The numbers that follow are not calculations or measurements: all are machine-learned estimates of what the specified method would give. Some random noise has been added.

The value we adopt for the estimated r2SCAN work of separation (relaxed, with the impurity staying on whichever surface gives the lower energy) of a film of Au(001) on SnO2(100) with 2.2e14 zirconium atoms per square centimetre at the interface (remark: not checked against measurements) is 0.1 J m⁻².
This section concerns Zn(0001)/Ta2C(01-12) with 11.0 atoms/nm² of carbon between film and substrate (remark: not checked against measurements), whose interfacial work of separation in estimated r2SCAN is 1.86 J m⁻².
If estimated r2SCAN is used for Ir(001) in contact with Ta2O5(110) across an interface containing zirconium at a coverage of 0.20 ML (remark: not checked against measurements), the resulting interfacial work of separation is 2.0 J m⁻².
Modelling the Tl(0001)/OsB2(110) interface with 8.2 atoms/nm² of sulfur (remark: this method has passed no lab check, and failed one on pairs that react) with estimated r2SCAN+rVV10, one finds that the relaxed work of separation is 0.9 J m⁻².
The estimated r2SCAN result for the relaxed separation work (lower of the values for leaving the impurity on the film or on the substrate) of the Rh(111)-on-CoSi(001) interface carrying silicon at a coverage of 0.60 ML (remark: not checked against measurements) is 2.3 J m⁻².
The relaxed work of separation (cost per unit area of detaching the film, with the impurity on the more favourable face) obtained with estimated r2SCAN+rVV10 for an interface holding chlorine at 8.1 atoms per nm² between Co(0001) and WSi2(001) (remark: this method has passed no lab check, and failed one on pairs that react) is 0.5 J m⁻².
For a system consisting of the Cr(110)/ThO2(110) interface after the addition of oxygen at a dose of 1.4e15 cm^-2 (remark: this method failed a lab check: a work of adhesion's change between two substrates), the estimated r2SCAN+rVV10 work of separation (relaxed, with the impurity staying on whichever surface gives the lower energy) is 1.0 J m⁻².
The table lists the estimated r2SCAN relaxed film-substrate work of separation for a layer of Rh(111) on a substrate of LaAlO3(10-14) with an amount of magnesium equivalent to 0.40 ML sandwiched between them (remark: not checked against measurements) as 1.4 J m⁻².
In the case of a film of TiN(001) on WB(112) with 2.6 boron atoms per square nanometre at the interface (remark: not checked against measurements), the relaxed adhesion energy (work per area to split the interface, minimized over which surface keeps the impurity) from estimated r2SCAN is 1.6 J m⁻².
